ML estimates for possibly hypothetical materials (not calculations)

NdPO$_4$(001) [P2$_1$/c] on GaN(110) [F$\bar{4}$3m]
functional: ML-r2SCAN+rVV10
remark: this method failed a lab check
work of separation: 1.14 J/m²

La$_5$Ga$_4$ [P6$_3$/mcm], single Ga ↔ La site swap, charge: 0
functional: ML-r2SCAN
energy to exchange two nearby atoms: 1.67 eV